Rough figures, taken from calculations and perturbed at random

{"formula": "Al2O3", "sg": "R-3c", "case": "Hf migration by the interstitial mechanism, corundum, charge +2", "xc": "approximate DFT-r2SCAN", "ΔEm ([0 0 1] direction) [eV]": 2.86}